Machine-learning estimates, not calculations

1. TiN(001) on a KCl(110) (rock salt type) substrate: ML-r²SCAN+rVV10 (remark: this method failed a lab check: a work of adhesion's change between two substrates) work of separation 0.41 J/m²
2. ZnS(111)B [F-43m] on LaAsTe(001) [Pnma]: ML-r²SCAN+rVV10 work of separation 1.17 J/m²
3. Cu2ZnSiS4(010) [Pmn2_1] on SnS2(0001) [P-3m1]: ML-r²SCAN+rVV10 work of separation 0.37 J/m²
4. I4/mcm Zr2Ni(110) on P63/mmc Mg(10-10): ML-r²SCAN+rVV10 work of separation 2.31 J/m²
5. Pt(110) [Fm-3m] on TiO2(112) [I4_1/amd]: ML-r²SCAN+rVV10 (remark: this method failed a lab check: work of separation) work of separation 1.22 J/m²
6. NiCl2(0001) [R-3m] on PbF2(111) [Fm-3m]: ML-r²SCAN+rVV10 work of separation 0.28 J/m²
7. TiN(001) on a MoSi2(101) (molybdenum disilicide type) substrate: ML-r²SCAN+rVV10 (remark: this method has passed no lab check, and failed one on pairs that react) work of separation 1.89 J/m²
8. BiNbO4(100) [Pnna] on CaPdF6(01-12) [R-3]: ML-r²SCAN+rVV10 work of separation 0.65 J/m²
9. Sr(0001) [P6_3/mmc] on Ni(100) [Fm-3m]: ML-r²SCAN+rVV10 work of separation 2.5 J/m²
10. R-3m Ti8C5(01-15) on P63/mmc Ti(0001): ML-r²SCAN+rVV10 work of separation 4.34 J/m²
11. TmTl(111) [Pm-3m] on TbVO4(110) [I4_1/amd]: ML-r²SCAN+rVV10 (remark: this method failed a lab check: work of separation) work of separation 2.01 J/m²
12. TaAs2(20-1) [C2/m] on SrCeN2(10-14) [R-3m]: ML-r²SCAN+rVV10 (remark: this method failed a lab check: work of separation) work of separation 1.36 J/m²